Estimates for ideal, clean interfaces

formula & functional & interfacial work of separation [J m⁻²] \\
\hline
Pbcn V2C(110) on Fm-3m ThGe(100) & surrogate r²SCAN+rVV10 & 3 \\